Ni(111) contact to ML MoSi2N4
functional: ML-r2SCAN+rVV10
unrelaxed work of separation W_sep: 0.52 J m-2

Pd(110) contact to ML antimonene
functional: ML-r2SCAN+rVV10
unrelaxed work of separation W_sep: 3.13 J m-2

monolayer ZrS3 on graphite
functional: ML-r2SCAN+rVV10
unrelaxed work of separation W_sep: 0.32 J m-2

monolayer GaS on NbN(100)
functional: ML-r2SCAN+rVV10
unrelaxed work of separation W_sep: 1.12 J m-2